The ML-estimated mean atomic volume of Pd₅GaI₂ has a value of 20.8 Å³.
P₂S₅ (R3c, rhombohedral) | ML-estimated formation enthalpy | -0.28 eV/atom
NdCuTeBi has a room-temperature ML-estimated bandgap of 0.39 electronvolts.
Hi all, just a reminder that the ML-estimated highest phonon frequency of PrCeTeCl₄ is 270 cm⁻¹.
The ML-estimated fundamental band gap of CuGa₀.₉In₀.₁S₂ equals 2.14 electron volts.
Note that the room-temperature ML-estimated highest phonon frequency of CdFe2As2 (I4/mmm) is 280 cm^-1.
Under ambient conditions, HfNiBi has an ML-estimated lattice thermal conductivity of 4.3 W/mK.
In Hf₁₂Er₂N₇ (P6₃/m, hexagonal), ML-estimated thermal conductivity is 18.6 W/(m K).